Estimates from a network trained on simulations for materials that may not exist:

Calculations on LiMnPaS4 [Imma] with ML-r2SCAN yield a B$_0$ of 50.7 GPa.
Calculations on a (0001) slab of La$_2$Ni$_9$Si [#149] with ML-r2SCAN yield a WF of 3.15 eV.
Calculations on a-Ga–Ge–Si–Te (40 at.% Ga, 21 at.% Ge, 22 at.% Si and 17 at.% Te) with ML-r2SCAN+rVV10 (remark: a learned potential made the glass) yield a formation energy E$_f$ of 0.04 eV/atom.
Calculations on monolayer tin disulfide in contact with zirconium carbide (100) with ML-r2SCAN+rVV10 with HSE06 band edges (remark: this method failed a lab check) yield an n-type barrier height of 0.14 eV.
Calculations on an orthorhombic titanium monosilicide (210) contact to cubic lithium sulfide (111) with ML-r2SCAN+rVV10 with HSE06 band edges (remark: this method failed a lab check) yield an n-type barrier height of 1.97 eV.
Calculations on a (112) slab of Ca$_5$Sc$_2$Zn$_3$ [#79] with ML-r2SCAN yield a surface energy γ of 0.71 J/m2.
Calculations on amorphous Si67Al33 oxynitride with 51% N with ML-r2SCAN+rVV10 (remark: a learned potential made the glass) yield a tensile modulus of 177 GPa.
Calculations on BeSiO3 [Aem2] with ML-r2SCAN yield an ion-clamped dielectric constant (r²SCAN) of 2.52.
Calculations on MgPdP [P-62m] with ML-r2SCAN yield a B$_0$ of 117 GPa.
Calculations on a tetragonal barium peroxide (001)/Nowotny–Juza lithium zinc nitride (110) heterostructure with ML-r2SCAN+rVV10 with HSE06 band edges yield a valence band lineup (film measured from the substrate) of -1.91 eV.
Calculations on the 6H-SiC (0001)–calcium monosilicide interface with ML-r2SCAN yield an interfacial energy γ of 1.91 J/m2.
With an ML model of the study of a defect (r2SCAN+rVV10, against HSE06's band edges), we obtain for hydrogen in an interstitial position in AlSiCN [#156] (remark: further charges may be stable) a defect formation enthalpy at mid-gap E$_F$ under the growth conditions most favourable to the defect of 2.45 eV.
Calculations on Br on O's site in YInO3 [R-3c] with ML-HSE06 (remark: further charges may be stable) yield a (+/0) donor level above the valence band of 4.25 eV.
Calculations on Ni$_3$GaSe$_2$ [#194] with ML-r2SCAN yield a room-temperature resistivity of 28.3 μΩ·cm.
With ML-r2SCAN+rVV10, we obtain for a (011) slab of TeSe$_2$ [#2] an ionisation energy of 5.34 eV.
With ML-r2SCAN+rVV10, we obtain for a-CaGaO$_x$ (Ca:Ga = 90:10) (remark: a learned potential made the glass) a tensile modulus of 71 GPa.
With ML-r2SCAN+rVV10 with HSE06 band edges, we obtain for a tetragonal InGaSb$_2$ (112) [zincblende (110)]/anticotunnite cesium sulfide (001) heterostructure a valence band lineup (film measured from the substrate) of 1.15 eV.
Calculations on a largely disordered Ca$_3$Ba/a-HfO$_2$ gate stack with ML-r2SCAN (remark: a learned potential made the glass) yield an unrelaxed work of separation of 2.89 J/m2.
With ML-r2SCAN+U, we obtain for Pb$_2$MgNiO$_6$ [#71] an estimated VBM–CBM gap of 0.40 eV.
With ML-r2SCAN, we obtain for Pr$_6$NiIn$_2$ [#189] an E$_{form}$ of -0.35 eV/atom.
Calculations on ordered CdIn$_3$SnAs$_{0.5}$P$_{4.5}$ [#1] with ML-r2SCAN and r2SCAN+rVV10 yield a static relative permittivity of 13.1.
Calculations on the (111) surface of HgPdP2O7 [C2/c] (from the bulk band edges) with ML-HSE06 yield an ionisation energy of 7.93 eV.
With ML-r2SCAN, we obtain for PdZr on amorphous ZrO2 with 7 O/nm² between them (remark: a learned potential made the glass; this method failed a lab check) a metal gate effective work function of 3.77 eV.
With ML-r2SCAN+rVV10, we obtain for Be2Sn2N3P [C2] an isotope-pure κ$_{ph}$ at T = 300 K, averaged over directions (BTE, r2SCAN) of 29.3 W m-1 K-1.
With ML-r2SCAN with HSE06's shift, we obtain for a-La$_{0.54}$Ga$_{0.36}$Ta$_{0.1}$O$_x$ (remark: a learned potential made the glass; this method failed a lab check) an estimated Tauc band gap of 4.97 eV.
With ML-r2SCAN+rVV10, we obtain for AcPuN$_2$Br [#11] a valence-band hole effective mass of 5.2 mₑ.
With ML-r2SCAN+rVV10, we obtain for a film of palladium (001) on TaN-ended ε-Fe2N-structured ditantalum nitride (10$\bar{1}$1) (remark: this method failed a lab check) an ideal work of separation (W$_{sep}$) of 3.69 J/m2.
Calculations on interstitial oxygen in WP$_4$O$_{13}$ [#2] with ML-r2SCAN with HSE06 band edges (remark: further charges may be stable) yield a (+/0) donor level above the valence band of 1.52 eV.
With ML-r2SCAN, we obtain for Hf and Sn on each other's sites in Y2HfSn [Fm-3m] (charge: 0) a ΔE for site exchange of a nearby atom pair of 1.10 eV.
With ML-r2SCAN and r2SCAN+rVV10, we obtain for ordered Ba$_{0.5}$Ca$_{0.5}$In$_2$Se$_4$ [#19] an optical dielectric constant of 6.55.
Calculations on Pm-3m TiIr3(100) on I4/mmm TiAl3(101) with ML-r2SCAN+rVV10 (remark: this method failed a lab check) yield a separation work of 5.97 J/m2.
Calculations on a (001) slab of Li$_2$Cu$_2$Si$_4$O$_{11}$ [#2] (from the bulk band edges) with ML-r2SCAN yield an ionisation energy of 6.48 eV.